* Ca2AlN (P4/mmm), Ca and Al on each other's sites, charge: 0: ML-DFT-r2SCAN formation energy of a close antisite pair 2.30 eV
* V2O5 (Cc, No. 9), Cl substituting for O (Cl_O): ML-DFT-HSE06 (remark: further charges may be stable) (0/+1) thermodynamic transition level above the valence band edge 2.18 eV
* monolayer PdS2 on As(01-12): ML-r2SCAN+rVV10 W_ad (unrelaxed) 0.34 J/m²
* glassy Co0.58Fe0.33B0.09: ML-DFT-r2SCAN (remark: a learned potential made the glass) gravimetric density 8.21 g/cm³
* Na4CaSb2 (R-3m): ML-DFT-r2SCAN electron band mass 0.240 m₀
* LaPd3 on CdSe(0001): ML-r2SCAN with HSE06 band edges (remark: this method failed a lab check) Schottky barrier Φ_n -0.45 eV
* BaAuP (P63/mmc, No. 194), (10-12)-oriented surface: ML-DFT-r2SCAN surface energy 0.63 J/m²
* beta-pyrochlore KOs2O6, (310)-oriented surface: ML-DFT-r2SCAN surface energy 0.92 J/m²
* La3YGd4O12 (Pm, No. 6), (12-2)-oriented surface: ML-DFT-r2SCAN surface energy 1.11 J/m²
* Ca6Cu2N (P21/c), neutral N vacancy, N-rich: ML-DFT-r2SCAN E_f 2.60 eV
* LuAlSeO6 (P-31c, No. 163): ML-r2SCAN+rVV10 bulk modulus K 190 GPa
* CsBiTe2 (R-3m, No. 166): ML-HSE06 with spin-orbit coupling predicted E_gap 1.06 eV
* LaCdAsO (R-3m, No. 166): ML-r2SCANh (remark: without LO-TO splitting) ω_max(Γ) 372 1/cm
* Hf2NbO6 (P21/c, No. 14), Nb-site vacancy (V_Nb): ML-DFT-HSE06 (remark: further charges may be stable) (0/+1) thermodynamic transition level above the valence band edge 0.43 eV
* Cr2InFeNi2O8 (P-1, No. 2): ML-r2SCAN+U and HSE06 high-frequency relative permittivity 4.94
* amorphous ZnSiO3 on GaN: ML-r2SCAN with hybrid band edges (remark: a learned potential made the glass; this method failed a lab check) CBO (barrier for electrons) 1.89 eV
* SnMgHg2 (Fm-3m, No. 225): ML-DFT-r2SCAN unscreened plasma frequency ω_p from the r²SCAN functional 7.80 eV
* Sr4CaAg (C2/c, No. 15): ML-r2SCAN+rVV10 shear modulus G 6.8 GPa
* Ta3N4 (I-4m2), (001) surface: ML-BEEF-vdW, on RPBE's structures energy of adsorption E_ad of nitrogen at the BEEF-vdW level 0.19 eV
* MgAu8Zn2 (C2/m, No. 12): ML-r2SCAN, quasi-harmonic to first order r2SCAN-calculated average linear thermal expansivity at room temperature 18.6 ppm/°C
* Be2B2O5 (C2, No. 5), B–Be exchange defect, charge: 0: ML-DFT-r2SCAN formation energy of a close antisite pair 1.41 eV
* Mn3CrSe8 (R-3m): ML-r2SCAN+rVV10 bulk modulus K 37.3 GPa
* Pd2Se (Pnma), (110) surface: ML-r2SCAN+rVV10 work function 5.16 eV
* Tl2VF4 (I4/mmm, No. 139), (101)-oriented surface, from the bulk band edges: ML-DFT-r2SCAN valence band maximum below the vacuum level 3.14 eV
* CaCuVTe3 (P21/m): ML-r2SCAN+rVV10 E_form -0.81 eV/atom
* Sr2ZnGe (Pm, No. 6): ML-DFT-r2SCAN (remark: without LO-TO splitting) ω_max(Γ) 185 1/cm
* CuInGeSe4 (I-4, No. 82), As substituting for In (As_In): ML-DD-RSH-CAM (remark: further charges may be stable) (0/+1) thermodynamic transition level above the valence band edge 0.95 eV
* amorphous B63Ni19Ti18 oxide: ML-r2SCAN+rVV10 (remark: a learned potential made the glass) Young's modulus E 59 GPa
* ZrS2(0001) (P-3m1)/MgO(100) (Fm-3m) junction: ML-r2SCAN+rVV10 (remark: this method failed a lab check) work of interfacial separation 0.38 J/m²
* Si0.57Al0.25Au0.18 glass (mass density 2.310 g cm⁻³): ML-r2SCAN+rVV10 (remark: a learned potential made the glass) Young's modulus E 107 GPa
* amorphous As27Ge10S63: ML-r2SCAN+D3 (remark: a learned potential made the glass) formation energy -0.13 eV/atom
* InSe (P63mc, No. 186), In–Se exchange defect, charge: 0: ML-r2SCAN+rVV10 formation energy of a close antisite pair 4.07 eV